Approximate values from a learned model (not calculations).

We ran ML-r2SCAN on Fe4PdPt (space group F-43m, cubic) and found that its single-crystal elastic constant C44 is 105 GPa.

We ran ML-r2SCAN on RaCuAs2O7 (space group P21/c, monoclinic) and found that its single-crystal elastic constant C44 is 31 GPa.

When Mo2GeB2 (space group P4/mbm, tetragonal) is calculated with ML-r2SCAN, the single-crystal elastic constant C44 is 160 GPa.

We ran ML-r2SCAN on Ca5MgAg4 (space group P4/mmm, tetragonal) and found that its single-crystal elastic constant C44 is 18 GPa.

We ran ML-r2SCAN on CaIrB (space group Pnma, orthorhombic) and found that its single-crystal elastic constant C44 is 45 GPa.

We ran ML-r2SCAN on ScPd3 (space group P-31m, trigonal) and found that its single-crystal elastic constant C44 is 67 GPa.

We ran ML-r²SCAN+rVV10 on F24H30Ni2O18P6 (space group P-1, triclinic) and found that its single-crystal elastic constant C44 is 12 GPa.

We ran ML-r2SCAN on V4WCo (space group Pmmm, orthorhombic) and found that its single-crystal elastic constant C44 is 75 GPa.

When Ca3Sc2Al9VIn (space group R3) is calculated with ML-r2SCAN, the single-crystal elastic constant C44 is 49 GPa.

When Ca3AsIr2Pd6 (space group R3m) is calculated with ML-r2SCAN, the single-crystal elastic constant C44 is 37 GPa.

We ran ML-r²SCAN+rVV10 on C3H8Cl5N2NaO2Os (space group P-1) and found that its single-crystal elastic constant C44 is 8 GPa.

We ran ML-r2SCAN on Fe2SbP (space group Pmc21) and found that its single-crystal elastic constant C44 is 78 GPa.

We ran ML-r2SCAN on GeV3S6 (space group P63/mcm, hexagonal) and found that its single-crystal elastic constant C44 is 42 GPa.

When MgInAl3 (space group I4mm) is calculated with ML-r2SCAN, the single-crystal elastic constant C44 is 18 GPa.

When Ba3La2Sn (space group Cmmm) is calculated with ML-r2SCAN, the single-crystal elastic constant C44 is 14 GPa.

We ran ML-r2SCAN on LaSi2SnP (space group P4/nmm, tetragonal) and found that its single-crystal elastic constant C44 is 24 GPa.

When VNi7SnPt (space group I4mm, tetragonal) is calculated with ML-r2SCAN, the single-crystal elastic constant C44 is 114 GPa.

We ran ML-r2SCAN on RhGe2 (space group P6422, hexagonal) and found that its single-crystal elastic constant C44 is 68 GPa.

We ran ML-r²SCAN+rVV10 on C10H8CaClB3S (space group P-1) and found that its single-crystal elastic constant C44 is 9 GPa.

We ran ML-r2SCAN on Zr6RhBi (space group Pm-3, cubic) and found that its single-crystal elastic constant C44 is 24 GPa.

We ran ML-r2SCAN on AuNb2Mn3 (space group P4/mmm, tetragonal) and found that its single-crystal elastic constant C44 is 71 GPa.

When Ga2N (space group Fm-3m, cubic) is calculated with ML-r2SCAN, the single-crystal elastic constant C44 is 49 GPa.

We ran ML-r2SCAN on SrMgAgAu (space group R3m) and found that its single-crystal elastic constant C44 is 19 GPa.

When C8H8N4O2Se (space group Cc, monoclinic) is calculated with ML-r²SCAN+rVV10, the single-crystal elastic constant C44 is 6 GPa.